Estimates, from a fitted model

Columns: ML-estimated T_m [K]; ML-estimated Debye temperature [kelvins]; ML-estimated heat conductivity [W m⁻¹ K⁻¹]
CsGaH₄, 469 161 1.77
K₃YbI₆, 878 116 0.71
NI₃, 306 102 1.11
Cs3K2Sb2Cl11, 728 152 0.414
SrMoS4, 1284 235 2.11
CaSc₂, 1268 299 26.8
Mn₂Te₇, 947 180 1.40
Cs₃ZnH₅, 638 167 1.28
Sc₃Pt₅, 2130 286 26.1
YGa₃, 1264 278 41.8
Sm₂₆Gd₈In₉, 1315 169 4.56
YAu₂, 1808 234 55
Cl₃RbSr, 1031 197 1.29
Rb₃PrBr₆, 975 126 0.59
CaZn, 930 263 68
NTe2, 602 161 2.55
DyV, 1451 200 10.7
Ag2W4MoO12, 1489 353 2.57
K₃ZnBr₅, 767 150 0.73
K₈CeO₆ [R3̄], 1197 318 2.00
Ta4Mn3Br2O12, 1729 342 2.01
LiBiSe₂, 1120 204 0.81
Si2BiClO5, 1185 345 2.05
InF5, 470 253 2.44